1. Li4Co2Si3O10 (space group C2/c), (001) surface plane, from the bulk band edges: ML-DFT-r2SCAN E_vac − E_VBM 5.42 eV
2. Rb7Na21Ta4O24 (rubidium sodium tantalum oxide) (space group R3), (10-11) surface plane, from the bulk band edges: ML-r²SCAN+U E_vac − E_VBM 3.13 eV
3. Ba4Co3As2Se8O6 (space group R3), (01-18) surface plane, from the bulk band edges: ML-DFT-HSE06 E_vac − E_VBM 5.47 eV
4. ZrSeS (space group C2/m), (110) surface plane, from the bulk band edges: ML-r²SCAN+rVV10 E_vac − E_VBM 6.04 eV
5. SrB2O4 (space group Aea2), (010) surface plane, from the bulk band edges: ML-DFT-HSE06 E_vac − E_VBM 7.38 eV
6. Hf7Mg2Zr7N12O12 (space group P-1), (10-1) surface plane, from the bulk band edges: ML-DFT-r2SCAN E_vac − E_VBM 4.87 eV
7. perovskite GdRhO3, (011) surface plane, from the bulk band edges: ML-DFT-HSE06 E_vac − E_VBM 5.03 eV
8. AcCo4O8 (space group C2/m), (11-2) surface, from the bulk band edges: ML-r²SCAN+U E_vac − E_VBM 5.59 eV
9. ZnMg3Se4 (zinc magnesium selenide) (space group P-43m), (100) surface plane, from the bulk band edges: ML-DFT-r2SCAN E_vac − E_VBM 6.41 eV
10. Y3BiO7 (yttrium bismuth oxide) (space group P-1), (010) surface plane, from the bulk band edges: ML-DFT-HSE06 E_vac − E_VBM 6.86 eV
11. MgB4O7 (space group Cmcm), (100) surface plane, from the bulk band edges: ML-r²SCAN+U E_vac − E_VBM 10.10 eV
12. CdGaF5 (cadmium gallium fluoride) (space group Immm), (103) surface plane, from the bulk band edges: ML-DFT-HSE06 E_vac − E_VBM 10.78 eV
13. Pb2Nb6O15(TeO3)2 (space group C2/m), (111) surface plane, from the bulk band edges: ML-DFT-HSE06 E_vac − E_VBM 7.66 eV
14. Ba2SrCrN4 (barium strontium chromium nitride) (space group Pmmn), (010) surface plane, from the bulk band edges: ML-DFT-HSE06 E_vac − E_VBM 2.32 eV
15. Bi2Te2Se (space group R-3m), (01-111) surface plane, from the bulk band edges: ML-DFT-HSE06 E_vac − E_VBM 5.11 eV
16. CrPrO3 (chromium praseodymium oxide) (space group Pnma), (013) surface plane, from the bulk band edges: ML-DFT-HSE06 (remark: 4f levels left out) E_vac − E_VBM 6.25 eV
17. C10H10BiBr5N2 (space group P-1), (122) surface plane, from the bulk band edges: ML-DFT-HSE06 E_vac − E_VBM 6.79 eV
18. NaLi8B20H25 (space group P1), (11-1) surface plane, from the bulk band edges: ML-DFT-r2SCAN E_vac − E_VBM 6.20 eV
19. HgAlTeBr (space group P3m1), (01-12) surface plane, from the bulk band edges: ML-DFT-HSE06 E_vac − E_VBM 5.96 eV
20. SeO (space group Pca21), (120) surface plane, from the bulk band edges: ML-DFT-HSE06 E_vac − E_VBM 6.50 eV
21. RhSbO4 (space group I41md), (110) surface plane, from the bulk band edges: ML-DFT-HSE06 E_vac − E_VBM 7.85 eV
22. La2MoO6 (lanthanum molybdenum oxide) (space group P212121), (100) surface plane, from the bulk band edges: ML-DFT-r2SCAN E_vac − E_VBM 5.99 eV
23. Sr2NiWO6 (strontium nickel tungsten oxide) (space group Fm-3m), (111) surface plane, from the bulk band edges: ML-DFT-HSE06 E_vac − E_VBM 5.46 eV
24. Ga4CO4 (space group Cmc21), (110) surface, from the bulk band edges: ML-DFT-r2SCAN E_vac − E_VBM 6.85 eV
25. Sr3Ga2N4 (strontium gallium nitride) (space group C2/c), (001) surface plane, from the bulk band edges: ML-DFT-r2SCAN E_vac − E_VBM 2.82 eV
26. Na2W2O7 (sodium tungsten oxide) (space group Cmce), (221) surface plane, from the bulk band edges: ML-DFT-r2SCAN E_vac − E_VBM 7.85 eV
27. FeSb2S4 (space group Pnma), (210) surface plane, from the bulk band edges: ML-DFT-r2SCAN E_vac − E_VBM 4.92 eV
28. chalcopyrite ZnSiN2, (213) surface plane, from the bulk band edges: ML-DFT-r2SCAN E_vac − E_VBM 6.60 eV
29. ZnPdPt2Se6 (space group Cmmm), (021) surface, from the bulk band edges: ML-DFT-r2SCAN E_vac − E_VBM 5.45 eV
30. Li9TiSbS8 (space group P1), (013) surface plane, from the bulk band edges: ML-DFT-HSE06 E_vac − E_VBM 5.55 eV
31. Ba4Sn3GeW4O24 (space group Pmmm), (013) surface plane, from the bulk band edges: ML-DFT-HSE06 E_vac − E_VBM 7.76 eV
32. MgBaZnSbAs (space group Cmc21), (310) surface plane, from the bulk band edges: ML-r²SCAN+rVV10 E_vac − E_VBM 3.57 eV